Q: What does ML-r2SCAN with HSE06 band edges give for silver-site holmium in Ag3 Al2 Ga1 S5 Se3 Sn1 (I-4, no. 82) (in the growth limit that most favours this defect) (remark: further charges may be stable)?
A: The formation energy at the VBM for charge state +2 is -0.34 eV.

Q: What does ML-r2SCAN+rVV10 with HSE06 band edges give for P on O's site in Sr4SbPO (I4mm) (in the growth that favours it most) (remark: further charges may be stable)?
A: The formation energy at the VBM for charge state +2 is 1.72 eV.

Task: estimate the ML-r2SCAN+rVV10 with HSE06 band edges result for a Mg_Ba center in Ba2MgP2 (Ibam) (defect formation energy minimized over growth conditions) (remark: further charges may be stable).
Answer: formation energy at the VBM for charge state +2 1.50 eV

Task: estimate the ML-r2SCAN+rVV10 with HSE06 band edges result for a V_S center in Cs2Hg2TeS2 (Amm2) (defect formation energy minimized over growth conditions) (remark: further charges may be stable).
Answer: formation energy at the VBM for charge state +2 -0.07 eV